# Learned estimates of DFT results for possibly hypothetical materials

ML-HSE06 + SOC gives the In0.75Ga0.25As0.25P0.75/AlAs1−xSbx (x = 0.4375) interface, (001) orientation, at the in-plane lattice constant of Si0.25Ge0.75 (remark: this method failed a lab check) a CBM of the second layer relative to the first layer of 0.2 eV.

ML-DFT (r2SCAN) gives non-crystalline Al0.42In0.35Zr0.23OxNy (N/(N+O) = 0.5) (remark: a learned potential made the glass) a static dielectric constant of 18.

ML-DFT (r2SCAN) gives Ca1 Cd1 Ge2 N4 (P21/c) (T = 300 K) a monoisotopic lattice thermal conductivity of 5 W m⁻¹ K⁻¹.

ML-r²SCAN+rVV10 predicts that non-crystalline As22Sb41Te37 (remark: a learned potential made the glass) has an energy of formation ΔE_f of 0.1 eV/atom.

an ML model of the study of a defect (r²SCAN, against HSE06's band edges, with one trapped carrier's self-interaction removed) predicts that interstitial La in Al4 O8 Si1 (P2) (remark: further charges may be stable) has a ΔH_f of the defect at E_F = E_VBM + E_g/2 in its most favorable growth limit of 3.6 eV.

ML-r²SCAN and r²SCAN+rVV10 predicts that Lu2 S2 Se1 (C2/c) has a clamped-ion dielectric permittivity ε(∞) of 6.1.

ML-r²SCAN+rVV10 predicts that a film of cubic Co2MnSi(111) on tetragonal Ni2B(101), coincidence cell 4 (remark: this method failed a lab check) has a work of separation of 5.1 J/m2.

ML-DFT (r2SCAN) gives Ga1 Ni9 W2 Zr1 (Cm) an average linear thermal expansion coefficient at room temperature of 9 ppm/K.

ML-r²SCAN+rVV10 with HSE06 band edges gives tetragonal Ga2AsP(112) [zincblende (110)] covered by orthorhombic LaYO3(100) a VBM of the film relative to the substrate of -2.8 eV.

ML-HSE06 on a learned potential's paths predicts that migration of the Cd vacancy in kotoite-type cadmium orthoborate (ion charge: 2, path: the easiest) has a migration energy ΔE_m of 0.8 eV.

ML-r²SCAN+rVV10 predicts that the Pt(111)/monolayer GeSe contact has an unrelaxed work of adhesion of 2.2 J/m2.

ML-r²SCAN+rVV10 with HSE06 band edges predicts that tetragonal AgAlTe2(101) covered by monoclinic NiPS3(001) has a VBM of the film relative to the substrate of -1.4 eV.

ML-r²SCAN+rVV10 gives As1 Bi2 Sc8 Se5 (F-43m) an estimated band-gap energy of 0.0 eV.

ML-r²SCAN+rVV10 gives a film of tetragonal TiAl3(112) on cubic Gd2Ti2O7(100) (remark: this method failed a lab check) a work of separation of 1.3 J/m2.

ML-r²SCAN+rVV10 gives the Al(110)/monolayer phosphorene contact an unrelaxed work of adhesion of 0.9 J/m2.

ML-DFT (r2SCAN) gives Bi10 F1 Ta35 V20 (P4/m) an estimated band-gap energy of 0.0 eV.

ML-r²SCAN+U, with HSE06's ε∞ gives CsV(C2O4)2·6H2O (C2/m) a static dielectric constant ε_0 of 5.3.

ML-DFT (r2SCAN) predicts that Ba1 Ga2 Li1 N2 Na1 O2 (P2/m) has a mean κ_lat at room temperature with no phonon–isotope scattering (r2SCAN phonon BTE) of 5 W m⁻¹ K⁻¹.

an ML model of a dielectric-dependent hybrid + SOC predicts that the BaTiO3/Sr0.5Pb0.5Hf0.75Ti0.25O3 interface, (001) orientation, at the in-plane lattice constant of YLuO3 (remark: this method failed a lab check) has a VBM of the first layer relative to the second layer of -0.5 eV.

ML-DFT (r2SCAN) predicts that the Mg_Ag–Ag_Mg double antisite in Ag6 F8 Mg1 (R-3) (charge: 0) has a formation energy of a pair of neighbouring anti-site defects of 0.9 eV.

ML-DFT (r2SCAN) gives a neutral Au vacancy defect in Au1 La2 Si3 (Fmmm) (Au-rich limit) an E_f of 1.9 eV.

ML-hybrid DFT (HSE06) predicts that Mo2 O8 Rb1 Y1 (Pbcn) has an estimated band-gap energy of 5.2 eV.

ML-r²SCAN+U predicts that Nb1 O4 Os1 (I41md) has a plasma frequency of 1.0 eV.

an ML model of a learned potential predicts that amorphous As38Sb7Si6Te49 has a mass per unit volume of 5.2 g/cm³.